* Pd7SnAc20I6O42 (C2/m): ML-DFT-r2SCAN bulk modulus 91 GPa
* amorphous Ga-Si-Al-O (cation ratio Ga:Si:Al = 58:27:15): ML-r2SCAN with HSE06's shift (remark: a learned potential made the glass; this method failed a lab check) predicted Tauc gap 4.16 eV
* Na/AlN(0001) Schottky contact: ML-r2SCAN with HSE06 band edges (remark: this method failed a lab check) electron barrier 1.66 eV
* Al4MgAg15 (I4/mmm): ML-DFT-r2SCAN predicted band gap 0.00 eV
* V2Ga5/diamond(110) Schottky contact: ML-DFT-r2SCAN interface energy 3.69 J/m²
* triclinic HfZrO4(001) [baddeleyite (001)] with a cubic SrF2(110) overlayer: ML-r2SCAN+rVV10 with HSE06 band edges valence offset (film less substrate) -2.55 eV
* SrZn2Ga3 (P6/mmm), (11-24) surface: ML-DFT-r2SCAN surface energy 0.65 J/m2
* Si4AlCO2 (P6_3/mmc): ML-DFT-r2SCAN predicted band gap 0.00 eV
* TiInSi (F-43m), (331) surface: ML-RPBE adsorption energy of H by RPBE -0.20 eV
* amorphous Zr-Nb-B-O (cation ratio Zr:Nb:B = 46:44:10): ML-DFT-r2SCAN (remark: a learned potential made the glass) static dielectric constant 21.1
* monoclinic Ba2Bi2O5(10-1) with a cubic ZnS(111)B overlayer: ML-r2SCAN+rVV10 with HSE06 band edges valence offset (film less substrate) 0.22 eV
* NiAl/β-Ga2O3(-201) Schottky contact: ML-r2SCAN with HSE06 band edges (remark: this method failed a lab check) electron barrier -0.23 eV
* Zn3CaTe4 (Pmn2_1), interstitial Te: ML-r2SCAN+rVV10 with HSE06 band edges (remark: further charges may be stable) transition level above valence band (+1/0) 0.33 eV
* CoS (P6_3mc), (10-13) slab: an ML model of the study of adsorption in HSE06+D4 (starting from r2SCAN+rVV10's structures) adsorption energy of S by HSE06+D4 0.15 eV
* GdCoIn5 (P4/mmm): ML-DFT-PBEsol phonon-limited resistivity at 300 K 16.0 μΩ cm
* ZnBe2O3 (Cmc21), (100) surface: ML-r2SCAN+rVV10 ionization energy 6.96 eV